Estimates from a network trained on simulations for materials that may not exist (not first-principles results).

With ML-r²SCAN, we obtain for Mn7VZn14Mo7Pt7 [Fm-3m, no. 225] (remark: probably metallic, and in good metals electrons carry most of the heat) a minimum lattice thermal conductivity κ_min of 0.92 W/(m·K).
Calculations on Ca2VCuN [P4/mmm] with ML-r²SCAN (remark: probably metallic, and in good metals electrons carry most of the heat) yield a minimum lattice thermal conductivity κ_min of 1.04 W/(m·K).
Calculations on K3Mg2In7Bi4Sb4 [P1, no. 1] with ML-r2SCAN+rVV10 yield a minimum lattice thermal conductivity κ_min of 0.323 W/(m·K).
Calculations on Er2Mg3TiZn6Rh12 [P1, no. 1] with ML-r²SCAN (remark: probably metallic, and in good metals electrons carry most of the heat) yield a minimum lattice thermal conductivity κ_min of 0.94 W/(m·K).
Calculations on BaV5Se8 [Cm] with ML-r²SCAN (remark: probably metallic, and in good metals electrons carry most of the heat) yield a minimum lattice thermal conductivity κ_min of 0.673 W/(m·K).
With ML-r2SCAN+rVV10, we obtain for Si3C4 [Pbam] a minimum lattice thermal conductivity κ_min of 2.59 W/(m·K).
With ML-r²SCAN, we obtain for Pu5Pb3I (plutonium lead iodide) [P63/mcm, no. 193] (remark: probably metallic, and in good metals electrons carry most of the heat) a minimum lattice thermal conductivity κ_min of 0.331 W/(m·K).
Calculations on ScInAs2O8 [I41/a, no. 88] with ML-r²SCAN yield a minimum lattice thermal conductivity κ_min of 1.59 W/(m·K).
With ML-r2SCAN+rVV10, we obtain for CuGaTeSe [R3m, no. 160] (remark: probably metallic, and in good metals electrons carry most of the heat) a minimum lattice thermal conductivity κ_min of 0.522 W/(m·K).
With ML-r²SCAN, we obtain for Sr2MgAg4Si3 (strontium magnesium silver silicide) [P-4m2, no. 115] (remark: probably metallic, and in good metals electrons carry most of the heat) a minimum lattice thermal conductivity κ_min of 0.663 W/(m·K).
Calculations on Sc2Mg3Ir intermetallic [R-3m, no. 166] with ML-r²SCAN (remark: probably metallic, and in good metals electrons carry most of the heat) yield a minimum lattice thermal conductivity κ_min of 0.791 W/(m·K).
Calculations on Zr4Co3Al intermetallic [Pmmm, no. 47] with ML-r²SCAN (remark: probably metallic, and in good metals electrons carry most of the heat) yield a minimum lattice thermal conductivity κ_min of 0.96 W/(m·K).
Calculations on NbCoRhPd intermetallic [Pmmm, no. 47] with ML-r²SCAN (remark: probably metallic, and in good metals electrons carry most of the heat) yield a minimum lattice thermal conductivity κ_min of 1.20 W/(m·K).
Calculations on HfFeRhCo [Pmmm] with ML-r²SCAN (remark: probably metallic, and in good metals electrons carry most of the heat) yield a minimum lattice thermal conductivity κ_min of 0.94 W/(m·K).
Calculations on Zn6Ni7Mo2O22 [Pbcn] with ML-r2SCAN+U yield a minimum lattice thermal conductivity κ_min of 1.50 W/(m·K).
With ML-r²SCAN, we obtain for InCoMn intermetallic [Imma, no. 74] (remark: probably metallic, and in good metals electrons carry most of the heat) a minimum lattice thermal conductivity κ_min of 0.87 W/(m·K).
With ML-r²SCAN, we obtain for MgTe4Si [F-43m, no. 216] a minimum lattice thermal conductivity κ_min of 0.344 W/(m·K).
Calculations on Sr4MgAu3 intermetallic [Pmm2, no. 25] with ML-r²SCAN (remark: probably metallic, and in good metals electrons carry most of the heat) yield a minimum lattice thermal conductivity κ_min of 0.327 W/(m·K).
Calculations on Y3MgZn2Al3 intermetallic [P-62m, no. 189] with ML-r²SCAN (remark: probably metallic, and in good metals electrons carry most of the heat) yield a minimum lattice thermal conductivity κ_min of 0.89 W/(m·K).
Calculations on VCoAs3 (vanadium cobalt arsenide) [Cmcm, no. 63] with ML-r²SCAN (remark: probably metallic, and in good metals electrons carry most of the heat) yield a minimum lattice thermal conductivity κ_min of 1.12 W/(m·K).
With ML-r²SCAN, we obtain for SrMnCoNi2P2 [Pnma, no. 62] (remark: probably metallic, and in good metals electrons carry most of the heat) a minimum lattice thermal conductivity κ_min of 1.09 W/(m·K).
With ML-r2SCAN+rVV10, we obtain for Ba5Te7 (barium telluride) [P-1, no. 2] a minimum lattice thermal conductivity κ_min of 0.274 W/(m·K).
Calculations on YCuS (yttrium copper sulfide) [I4/mmm, no. 139] with ML-r²SCAN (remark: probably metallic, and in good metals electrons carry most of the heat) yield a minimum lattice thermal conductivity κ_min of 0.84 W/(m·K).
Calculations on AlPtPdSn [P-42m] with ML-r²SCAN (remark: probably metallic, and in good metals electrons carry most of the heat) yield a minimum lattice thermal conductivity κ_min of 0.649 W/(m·K).